ML-r²SCAN gives Gd₃Sm₁₃O₂₃ (space group P3m1, #156) (remark: 4f moments left out) a lead of parallel spins over the best other order of -3 meV per magnetic atom.
ML-r²SCAN gives Au₄Pd₄Sb (space group I4/mmm, #139) a longitudinal sound speed of 3.64 km/s.
ML-r²SCAN gives YInO (space group P4/nmm, #129) a density of 5.79 g/cm³.
ML-r²SCAN+rVV10 predicts that Va_Ag⁰ in NbAgCs₂Te₄ (space group Fddd, #70) has a change of the net moment by a vacancy of -0.001 μB.
ML-r²SCAN predicts that Mg₄Ba₂Sb₃Ge (space group P-4m2, #115) has a wavelength (dip in reflectance) of 703 nm.
ML-r²SCAN+U+rVV10 and HSE06 predicts that AlCl₃ (space group R-3, #148) has an ionic permittivity of 2.41.
ML-r²SCAN gives In₄Co₃Mg₈N₅ (space group Ama2, #40) a wavelength (dip in reflectance) of 505 nm.
ML-r²SCAN gives Pr(MoO3)Cl (space group Pnma) a distance to the next conduction band of 0.02 eV.
ML-r²SCAN gives Sn₄TaTi (space group P4/mmm, #123) a states at the Fermi level of 0.536 per eV per atom.
ML-r²SCAN predicts that Ba2MnS3F2 (space group Pnma) has a gap slope with pressure of -3 meV/GPa.
ML-r²SCAN gives the CuYO₂ (101) surface (space group Pnma, #62) a tensile surface stress averaged over directions of 0.22 N/m.
ML-r²SCAN+U+rVV10 gives Mn₃Al₃As₂PdF₃₆ (space group P1, #1) a density of 3.60 g/cm³.
ML-r²SCAN+rVV10 predicts that Si₂Te₂Ga (space group R-3m, #166) has an interband ε2 (1.25 eV) of 2.68.
ML-r²SCAN predicts that Rh₂Pt₃In₁₀Mg₂La₃ (space group R-3, #148) has an interband ε2 (2 eV) of 21.3.
ML-r²SCAN+U and HSE06 predicts that CuCo₃ZnO₅ (space group Pna2₁, #33) has a largest longitudinal d of 6.4 pC/N.
ML-r²SCAN gives ScWRh6 (space group P-62m) an elastic constant (C12) of 166 GPa.